# Predictions of a model fitted to DFT for known or invented materials (not simulated directly)

Q: What does ML-r2SCAN shifted to the HSE06 gap give for monoclinic F6FrInMg (space group No. 9)?
A: The refractive index at 589 nm (along c) is 1.46.

Task: estimate the ML-r2SCAN shifted to the HSE06 gap result for tetragonal ordered Zn0.5Cd0.5S (space group No. 122).
Answer: refractive index at 589 nm (along c) 2.42